# Output of a DFT surrogate for known or invented materials

Compound	Space group	Method	Remark	Result
Bi(0001) in contact with Zr-terminated SrZrO3(101)	-	ML-r2SCAN+rVV10	this method failed a lab check	interfacial cleavage energy 0.43 J/m2
Cd2 Li1 Sc1 Te4	P-1, no. 2	ML-r2SCAN+rVV10	-	average electron effective mass 1.01 m₀
Cu1 Fe1 La1 Pt3	P-6m2, no. 187	ML-r²SCAN	-	heat of formation -0.70 eV atom⁻¹
Bi1 Li3 O3	Cc, no. 9	ML-r2SCAN+rVV10	-	predicted E_gap 3.11 eV